Approximate values from a learned model for materials that may not exist (not calculations).

| compound | symmetry | functional | rigidity modulus [GPa] |
|---|---|---|---|
| Al6NbPd5 | I4122 | ML-GGA-PBEsol | 61 |
| Ba2Ra10Sr3Se15 | C2/m | ML-r2SCAN+rVV10 | 22.6 |
| TiSi21IrOs28 | Pm | ML-r²SCAN | 125 |
| Ba3Y2InIrRuO12 | P1 | ML-r²SCAN | 65 |
| Rb3Mo2F9 | P63/mmc | ML-r2SCAN+U+rVV10 | 13.9 |
| LiBiGeTe3 | P3m1 | ML-r2SCAN+rVV10 | 22.5 |
| Ba2AuIn3Ga4 | P-4m2 | ML-r²SCAN | 23.6 |
| MoNi2Pt9 | P4/mmm | ML-r²SCAN | 91 |
| AuRh3 | Pm-3m | ML-r²SCAN | 97 |
| YHoH2O2 | P-1 | ML-r²SCAN | 75 |
| Ca2InBrSb | P21/m | ML-r2SCAN+rVV10 | 14.4 |
| Ca7Cd25Al16As16S32 | R3m | ML-r2SCAN+rVV10 | 22.5 |
| Rb9Ti2O9 | P-1 | ML-r²SCAN | 11.0 |
| Li3Nb2ZnNiAg3O10 | P-1 | ML-r2SCAN+U | 42.6 |
| Ba2Mg2SiSnSe2S5 | C2/c | ML-r²SCAN | 18.0 |
| ZrNiPdGa | F-43m | ML-r²SCAN | 24.0 |
| Li4In11Y | I4/mmm | ML-r2SCAN+rVV10 | 19.3 |
| Hf6WSb2 | P-62m | ML-r²SCAN | 58 |
| VCoSn | F-43m | ML-r²SCAN | 64 |
| Sn4ZnF | C2/m | ML-r²SCAN | 14.5 |
| strontium sulphite | Pm-3m | ML-r²SCAN | 40.6 |
| Cu8BiAs5 | F-43m | ML-r²SCAN | 22.7 |
| HfTaNi2 | P21/m | ML-r²SCAN | 56 |
| NdCu2Al | P63/mmc | ML-r²SCAN | 34.5 |